# A fitted model's guesses for materials that may not exist

When YGa3Te3Se3 [P21/m] is calculated with ML-DFT (r2SCAN), the optical dielectric constant calculated with r2SCAN is 7.40. We ran ML-DFT (r2SCAN) on Lu2SiO5 [P21/c] and found that its optical dielectric constant is 3.49. We ran ML-hybrid DFT (HSE06) on SrYCuTe3 [Cmcm] and found that its optical dielectric constant is 7.72. When TaO2Cl [Pnma] is calculated with ML-r2SCAN and r2SCAN+rVV10, the optical dielectric constant is 4.26. We ran ML-DFT (r2SCAN) on Li2SnGeS4 [I-42m] and found that its optical dielectric constant is 6.73. When Ba₂HfOS₃ [P2₁, monoclinic] is calculated with ML-DFT (r2SCAN), the optical dielectric constant is 5.04. We ran ML-DFT (r2SCAN) on barium mercury selenide (BaHgSe₂) [Pmc2₁, orthorhombic] and found that its optical dielectric constant calculated with r2SCAN is 7.00. When ordered W₀.₈₇₅Mo₀.₁₂₅S₂ [P6̄m2, hexagonal] is calculated with ML-HSE06, on the structure from r2SCAN+rVV10, the HSE06 electronic dielectric constant is 10.4. We ran ML-r2SCAN and r2SCAN+rVV10 on CaIn2Te4 [P21/m] and found that its optical dielectric constant is 9.0. When Cs2MnI4 [Pnma] is calculated with ML-hybrid DFT (HSE06), the optical dielectric constant is 3.18. We ran ML-r2SCAN+U on U₈MnS₇O₄₆ [Cmc2₁, orthorhombic] and found that its optical dielectric constant is 3.22. When lanthanum manganese selenide (La₂MnSe₄) [Cmce, orthorhombic] is calculated with ML-hybrid DFT (HSE06), the optical dielectric constant is 7.71. We ran ML-DFT (r2SCAN) on Cu₂MgSiTe₄ [I4̄2m, tetragonal] and found that its optical dielectric constant calculated with r2SCAN is 9.3. We ran ML-hybrid DFT (HSE06) on strontium yttrium silver sulfide (Sr₂YAgS₄) [P2/m, monoclinic] and found that its optical dielectric constant is 5.16. We ran ML-DFT (r2SCAN) on KSbSe₂ [C2/c, monoclinic] and found that its optical dielectric constant calculated with r2SCAN is 6.34. We ran ML-DFT (r2SCAN) on yttrium indium nitride (Y₃InN₄) [P2/c, monoclinic] and found that its optical dielectric constant is 8.1. We ran ML-DFT (r2SCAN) on CsPO₃ [P2₁/c, monoclinic] and found that its optical dielectric constant calculated with r2SCAN is 2.39. When Y₃Al₂Br₃O₆ [I4̄m2, tetragonal] is calculated with ML-HSE06, on the structure from r2SCAN, the HSE06 electronic dielectric constant is 3.47. When C₁₁H₉Cl₂N₃O₄ [P1̄, triclinic] is calculated with ML-hybrid DFT (HSE06), the optical dielectric constant is 2.99. When LaGa(PO₄)₂ [Pm, monoclinic] is calculated with ML-hybrid DFT (HSE06), the optical dielectric constant is 2.88. We ran ML-r2SCAN and HSE06 on CaMgO₂(O₂) [P2₁, monoclinic] and found that its optical dielectric constant is 2.85. When calcium tin arsenide (CaSn₂As₂) [P6₃/mmc, hexagonal] is calculated with ML-DFT (r2SCAN), the optical dielectric constant is 11.8. We ran ML-hybrid DFT (HSE06) on BaCa(PO4)F [Cc] and found that its optical dielectric constant is 2.68. When magnesium tin selenide (Mg₂SnSe₄) [P2₁/m, monoclinic] is calculated with ML-hybrid DFT (HSE06), the optical dielectric constant is 6.13.